Output of a DFT surrogate for real and hypothetical materials (not simulated directly):

When the (10-1) Ca2B2O5 surface [P-1, no. 2] (from the bulk band edges) is calculated with ML-hybrid DFT (HSE06), the ionization energy is 6.56 eV.
When InAs0.625P0.375/In0.5625Al0.4375As0.5P0.5 on Zn0.625Cd0.375Se(001) is calculated with ML-HSE06 + spin-orbit coupling (remark: this method failed a lab check), the hole barrier from the first layer into the second is 0.45 eV.
When the (100) K2InHF2Se2 surface [C2221, no. 20] is calculated with ML-r2SCAN+rVV10, the ionization energy is 5.10 eV.
We ran ML-r2SCAN+rVV10 on AgAl2(110) (I4/mcm) with a cubic copper disulfide (100) overlayer (remark: this method failed a lab check) and found that its work of separation is 1.60 J/m².
We ran ML-HSEsol on Al3AsP3H3 [Cmc21, no. 36] and found that its electronic permittivity is 6.14.
We ran ML-DFT (PBEsol) on Sc6N5 [P3112, no. 151] and found that its phonon-limited resistivity at 300 K is 19.9 μΩ cm.
We ran ML-DFT (r2SCAN) on a-SiO2 with a crystalline NbWC2 metal gate (remark: a learned potential made the glass; this method failed a lab check) and found that its effective work function is 4.12 eV.
We ran ML-DFT (r2SCAN) on the (311) ZnIrFeNb surface [F-43m, no. 216] and found that its work function is 4.10 eV.
We ran ML-DFT (r2SCAN) on a neutral vacant nitrogen site (Va_N) in Zr2CsN3 [I4/mmm, no. 139] (N-rich growth conditions) and found that its defect formation energy is 3.50 eV.
We ran ML-DFT (r2SCAN) on Al8ZnGa2 [C2/m, no. 12] and found that its plasma frequency is 9.41 eV.
We ran ML-r2SCAN+rVV10 on AgGaAl2Te4 [C2] and found that its energy of formation is -0.37 eV/atom.
We ran ML-r2SCAN+rVV10 on the antimony(0001)/YB-terminated aluminium diboride-type yttrium diboride (11−21) interface (remark: this method failed a lab check) and found that its work of separation is 1.38 J/m².
We ran ML-DFT (r2SCAN) on the (001) Pt3RhMg4 surface [C2/m, no. 12] and found that its surface energy is 1.56 J/m2.
We ran ML-r2SCAN+rVV10 with HSE06 band edges on P63/mmc Ti3SiC2(0001) on Amm2 KNbO3(100), fit 2 (remark: this method failed a lab check) and found that its electron barrier is 0.01 eV.
We ran ML-r2SCAN+rVV10 on C12H8O4Sn [C2/c] and found that its shear modulus is 7.0 GPa.
When Li3C2 [R-3m, no. 166] is calculated with ML-r2SCAN+D4, the predicted band gap is 0.00 eV.